Machine-learning estimates, not calculations

Crystal, Method, Remark, Ideal work of separation [J m-2]
rhombohedral KPrS2(10-14) covered by hexagonal hafnium(10-11), surrogate r2SCAN+rVV10, this method failed a lab check: work of separation, 1.32
cubic lead selenide (110) covered by orthorhombic FeAl3Si2(001), surrogate r2SCAN+rVV10, this method failed a lab check: work of separation, 1.24